All values below are estimates from a machine-learned model of what the named method would give, not calculations or measurements. Some random noise has been added.

Based on estimated r2SCAN+rVV10, the relaxed separation work (lower of the values for leaving the impurity on the film or on the substrate) for the Sn(100)/W5Si3-type Mo5Si3(101) junction incorporating Ti at a dose of 4.8e14 cm^-2 (remark: this method has passed no lab check, and failed one on pairs that react) is estimated at about 2.6 J/m2.
The estimated HSE06 number for the association energy (energy released on pairing, with all species neutral) of an interstitial H atom and one H atom in place of a host Ge atom in adjacent positions in the SiGe lattice is 2.72 eV.
For the GdSi/Ge(110) interface with Na at an interstitial site (remark: an idealized interface), the estimated r2SCAN segregation energy (final minus initial energy as the dopant leaves the semiconductor interior for the best interface site) is -2.55 eV.
Estimated HSE06 binding energy (separated minus paired, all defects neutral) for a substitutional As atom with an extra Cu atom between lattice sites as its nearest neighbour in germanium: about -0.1 eV.
Using estimated HSE06, we find that the capture energy (drop in energy on adding one neutral interstitial to the neutral cluster) for the complex formed when an interstitial Al atom joins the S3V cluster in silicon is 2.7 eV.
The defect-defect binding energy for the nearest-neighbour configuration of Re on the Hf sublattice and a single Ti interstitial in polar orthorhombic HfO2 (remark: all defects neutral), according to estimated HSE06, is 5.78 eV.
With the estimated r2SCAN+rVV10 functional, the relaxed interfacial work of separation for Ti-ended Mn5Si3-type Ti5Si3(0001) covered first with 1.3e15 atoms/cm² of O and then with Co(0001) (remark: this method has passed no lab check, and failed one on pairs that react) works out to 1.5 J/m².
Based on estimated r2SCAN, the segregation energy (negative when the best interface site is more stable than a site inside the semiconductor) for Bi on the Si sublattice in the interfacial region of TaV2/Si(110) (remark: an idealized interface) is estimated at -0.95 eV.
[estimated r2SCAN] The relaxed separation work (lower of the values for leaving the impurity on the film or on the substrate) for Ag(001) on Nb2O5(111) (B-type pentoxide structure) with 6.0e14 atoms/cm² of F between them (remark: not checked against measurements) is 0.7 J/m2.
